Surrogate-model predictions

We ran surrogate r2SCAN+rVV10 on Ba4Ta2O9(0001) with a 4H SiC(0001)A overlayer and found that its work of separation per unit area is 0.89 J m-2.

We ran surrogate r2SCAN+rVV10 on Ta(110) in contact with MgTiO3(0001) (ilmenite type) (remark: this method failed a lab check: a work of adhesion's change between two substrates) and found that its interface separation energy is 1.85 J m-2.

We ran surrogate r2SCAN+rVV10 on LiF(100) with a Mo3Ga(110) overlayer (remark: this method failed a lab check: work of separation) and found that its work of separation per unit area is 0.88 J m-2.

We ran surrogate r2SCAN+rVV10 on I4/mmm NbGa3(112) on P4/nmm Ta2Se(001) and found that its work of separation per unit area is 0.74 J m-2.

We ran surrogate r2SCAN+rVV10 on In4Se3(010) with a Li2Se(110) overlayer and found that its work of separation per unit area is 0.38 J m-2.

When Fm-3m Co2MnGe(110) on Fm-3m Co2MnSn(111) is calculated with surrogate r2SCAN+rVV10, the work of separation per unit area is 4.27 J m-2.

We ran surrogate r2SCAN+rVV10 on Ti3Al(20-21) with a TaAs2(10-1) overlayer and found that its work of separation per unit area is 3.36 J m-2.

We ran surrogate r2SCAN+rVV10 on BaSnO3(110) with an In(110) overlayer (remark: this method failed a lab check: work of separation) and found that its work of separation per unit area is 1.1 J m-2.

We ran surrogate r2SCAN+rVV10 on CdBr2(0001) [4H polytype] with an Ir4Si5(001) overlayer (remark: this method failed a lab check: work of separation) and found that its work of separation per unit area is 0.25 J m-2.

When SrF2(111) with a Cd(0001) overlayer is calculated with surrogate r2SCAN+rVV10 (remark: this method failed a lab check: work of separation), the work of separation per unit area is 0.29 J m-2.

We ran surrogate r2SCAN+rVV10 on Fe2B(001) with a TaB2(0001) overlayer and found that its work of separation per unit area is 5.88 J m-2.

When BaAgSb(0001) with a VN(100) overlayer is calculated with surrogate r2SCAN+rVV10 (remark: this method failed a lab check: work of separation), the work of separation per unit area is 0.47 J m-2.

We ran surrogate r2SCAN+rVV10 on ZnGeP2(110) with a RuAl(100) overlayer (remark: this method failed a lab check: work of separation) and found that its work of separation per unit area is 4.52 J m-2.

We ran surrogate r2SCAN+rVV10 on F-43m CdSe(100) on Pm-3m Na3OCl(100) and found that its work of separation per unit area is 1.09 J m-2.

We ran surrogate r2SCAN+rVV10 on Na2PtO2(001) with a Ti2InN(10-10) overlayer (remark: this method failed a lab check: work of separation) and found that its work of separation per unit area is 0.42 J m-2.

We ran surrogate r2SCAN+rVV10 on Pb2ZrTiO6(100) [perovskite (110)] with a Bi2OS2(001) overlayer and found that its work of separation per unit area is 0.74 J m-2.

When PdSb2(100) with a Zr2Ni(110) overlayer is calculated with surrogate r2SCAN+rVV10, the work of separation per unit area is 2.95 J m-2.

When I4/mcm Ta2B(101) on Fm-3m ZrC(100) is calculated with surrogate r2SCAN+rVV10, the work of separation per unit area is 3.29 J m-2.

When CuRhO2(01-12) with an YGe3(010) overlayer is calculated with surrogate r2SCAN+rVV10 (remark: this method failed a lab check: work of separation), the work of separation per unit area is 3.25 J m-2.

We ran surrogate r2SCAN+rVV10 on In4Se3(010) with an Ag2ZnSiS4(010) overlayer and found that its work of separation per unit area is 0.28 J m-2.

We ran surrogate r2SCAN+rVV10 on ScRh3(100) with a ThGe(100) overlayer and found that its work of separation per unit area is 3.95 J m-2.

When NiAl(110) in contact with MgO(110) (rock salt type) is calculated with surrogate r2SCAN+rVV10 (remark: this method failed a lab check: a work of adhesion's change between two substrates), the interface separation energy is 1.98 J m-2.

When Si(110) with a Ni3Si(110) overlayer is calculated with surrogate r2SCAN+rVV10 (remark: this method failed a lab check: work of separation), the work of separation per unit area is 4.41 J m-2.

We ran surrogate r2SCAN+rVV10 on Y(0001) in contact with Pd2Si(0001) (Fe2P type) (remark: this method has passed no lab check, and failed one on pairs that react) and found that its interface separation energy is 3.52 J m-2.

When PbTi3O7(001) with a HfSe2(0001) overlayer is calculated with surrogate r2SCAN+rVV10, the work of separation per unit area is 0.42 J m-2.

When PrMg(100) with a SrNbO3(010) overlayer is calculated with surrogate r2SCAN+rVV10, the work of separation per unit area is 2.88 J m-2.

We ran surrogate r2SCAN+rVV10 on YGe(010) with an Ir(111) overlayer and found that its work of separation per unit area is 3.91 J m-2.

We ran surrogate r2SCAN+rVV10 on CuNbO3(110) with a SnO2(110) overlayer and found that its work of separation per unit area is 1.75 J m-2.

We ran surrogate r2SCAN+rVV10 on NbRh3(111) with a W5Si3(101) overlayer and found that its work of separation per unit area is 4.99 J m-2.

When Bi12SiO20(100) with a TaNi2(112) overlayer is calculated with surrogate r2SCAN+rVV10 (remark: this method failed a lab check: work of separation), the work of separation per unit area is 2.55 J m-2.

We ran surrogate r2SCAN+rVV10 on Al(110) with a FeB(210) overlayer and found that its work of separation per unit area is 2.45 J m-2.

When Ag(111) with a Ti2O(10-10) overlayer is calculated with surrogate r2SCAN+rVV10, the work of separation per unit area is 3.22 J m-2.